Machine-learning estimates for possibly hypothetical materials (not calculations).

Y2Hf3TaAlCo9 (C2/m); ML-r2SCAN; intraband plasma frequency 2.05 eV
Rb14Fe4Cu8O13 (Pm-3m); ML-HSE06; ΔHf -1.04 eV per atom